Estimates from a network trained on simulations for materials that may not exist (not first-principles results):

PtZnSi (space group P42/mmc) by ML-r2SCAN => cohesive energy 4.4 eV/atom
Ga₃SnBi₂Au₃Se₁₁ (space group Cc) by ML-r²SCAN+rVV10 => cohesive energy 3.3 eV/atom